# Approximate values from a learned model for materials that may not exist (not first-principles results)

Calculations on AuCa2Ga5Sc6Sn (No. 71) with ML-r2SCAN yield a formation energy from the elements of -0.7 eV atom⁻¹.

With ML-r²SCAN+rVV10 with HSE06 band edges, we obtain for B2 TiRe (111) on top of antiperovskite Sr3BiN (110) (remark: this method failed a lab check) an electron injection barrier of 0.2 eV.

Calculations on the Ga12O17S (20-1) surface (No. 8) with ML-r2SCAN yield a surface energy γ of 0.9 J m⁻².

With ML-r2SCAN, we obtain for amorphous 41.7Nb2O5·37Ta2O5·14.8ZrO2·6.5Al2O3 (remark: a learned potential made the glass) an ε(0) of 20.

Calculations on Au7Pt3 (No. 12) with ML-r2SCAN yield a G-modulus of 32 GPa.

Calculations on BL MnCl2 with ML-r²SCAN+rVV10 (remark: this method failed a lab check) yield an ideal work of separation of 0.19 J m⁻².

Calculations on a cubic SrSe (100)/tetragonal AgYTe2 (001) stack, coincidence cell 2 with ML-r²SCAN+rVV10 with HSE06 band edges yield a barrier height for holes going from SrSe to AgYTe2 of -0.9 eV.

With ML-r²SCAN+rVV10, we obtain for La4N2O2S (No. 12) (for T = 300 K) a lattice contribution to thermal conductivity in the isotopically pure limit of 6 W m⁻¹ K⁻¹.

Calculations on the Bi3Nb3O14Sr2 (10-1) surface (No. 2) with ML-r2SCAN yield a VBM depth below vacuum of 5.5 eV.

Calculations on BiHfTl (No. 70) with ML-r2SCAN yield an estimated energy band gap of 0.0 eV.

Calculations on the InO3Ta (001) surface (No. 12) (from the bulk band edges) with ML-r2SCAN yield a VBM depth below vacuum of 5.0 eV.

Calculations on orthorhombic PtSi (100) on top of tetragonal Zr3GeO8 (001) with ML-r²SCAN+rVV10 with HSE06 band edges (remark: this method failed a lab check) yield an electron injection barrier of 1.4 eV.

Calculations on SrSn2O3 (Pnma) with ML-r2SCAN yield a directionally averaged lattice thermal conductivity κ_l at room temperature for a monoisotopic composition (Peierls–Boltzmann equation, r2SCAN) of 4 W m⁻¹ K⁻¹.

Calculations on a-Ga7Si18As21Te33Se21 with ML-HSE06 (remark: a learned potential made the glass) yield an estimated E_gap (excl. tail states) of 1.8 eV.

With ML-r2SCAN, we obtain for GaN4ScSnZn (No. 82) (temperature: 300) a directionally averaged lattice thermal conductivity κ_l at room temperature for a monoisotopic composition (Peierls–Boltzmann equation, r2SCAN) of 41 W m⁻¹ K⁻¹.

With ML-r2SCAN, we obtain for Cl12InKNa2Pb4 (No. 15) a conduction-band effective mass of 1.0 m₀.